Within ML-r2SCAN with HSE06 band edges, substitutional Se on the F site in YF3 (#62) (remark: further charges may be stable) is found to have a (−1/0) defect level above the top of the valence band of 5.2 eV.
Ga on the Li site in GaBe2LiTe4 (#121) was studied in ML-r2SCAN with HSE06 band edges (remark: further charges may be stable), where its (−1/0) defect level above the top of the valence band equals 2.1 eV.
Substitutional C on the O site in BaO2 (#15) was studied in ML-DFT-HSE06 (remark: further charges may be stable), where its (−1/0) defect level above the top of the valence band equals 3.7 eV.
Ba on the Mg site in Ta2MgSrBa2O9 (#156) was studied in ML-r2SCAN with HSE06 band edges (remark: further charges may be stable), where its (−1/0) defect level above the top of the valence band equals 5.0 eV.
Within ML-r2SCAN with HSE06 band edges, substitutional N on the O site in K3TeO3I (#143) (remark: further charges may be stable) is found to have a (−1/0) defect level above the top of the valence band of 2.6 eV.
Within ML-r2SCAN with HSE06 band edges, substitutional Pt on the Ga site in AlGa3N4 (#6) (remark: further charges may be stable) is found to have a (−1/0) defect level above the top of the valence band of 2.3 eV.
Y on La's site in La2Ti2O7 (C2/m) was studied in ML-r2SCAN with HSE06 band edges (remark: further charges may be stable), where its (−1/0) defect level above the top of the valence band equals 5.3 eV.
Within ML-DFT-HSE06, Li on Pb's site in Li2PbCl4 (I-42d) (remark: further charges may be stable) is found to have a (−1/0) defect level above the top of the valence band of 0.8 eV.
Substitutional Li on the Zn site in Zn3HgTe4 (#31) was studied in ML-DFT-HSE06 (remark: further charges may be stable), where its (−1/0) defect level above the top of the valence band equals 0.0 eV.
Within ML-DFT-HSE06, substitutional I on the Se site in SiSe2 (#14) (remark: further charges may be stable) is found to have a (−1/0) defect level above the top of the valence band of 2.2 eV.
A native Gd interstitial in Ir3GdO6 (#12) was studied in ML-r2SCAN with HSE06 band edges (remark: further charges may be stable), where its (−1/0) defect level above the top of the valence band equals 2.2 eV.
Substitutional C on the O site in ZnMg3O4 (#47) was studied in ML-r2SCAN with HSE06 band edges (remark: further charges may be stable), where its (−1/0) defect level above the top of the valence band equals 2.8 eV.